Surrogate-model predictions

Compound & Functional & Remark & Work of separation [J/m²] \\
\hline
TmAu (110) [Pm$\bar{3}$m]/ZrS (001) [P4/nmm] junction & ML-predicted r²SCAN+rVV10 & - & 1.44 \\
CrO$_{2}$ (110) [P4$_{2}$/mnm]/LiBr (100) [Fm$\bar{3}$m] junction & ML-predicted r²SCAN+rVV10 & this method failed a lab check: work of separation & 0.66 \\
Bi (01$\bar{1}$2) [R$\bar{3}$m]/MgF$_{2}$ (100) [P4$_{2}$/mnm] junction & ML-predicted r²SCAN+rVV10 & this method failed a lab check: work of separation & 0.23 \\
HfMo$_{2}$ (110) [Fd$\bar{3}$m]/ZrSi$_{2}$ (001) [Cmcm] junction & ML-predicted r²SCAN+rVV10 & - & 4.3 \\